Machine-learning estimates, not calculations

Compound & Theory & Remark & Interfacial work of separation [J m⁻²] \\
\hline
InBi(001) on an AuI(001) substrate & surrogate r²SCAN+rVV10 & this method failed a lab check: work of separation & 0.21 \\
K$_{2}$Se(111) on a MgI$_{2}$(0001) substrate & surrogate r²SCAN+rVV10 & - & 0.16 \\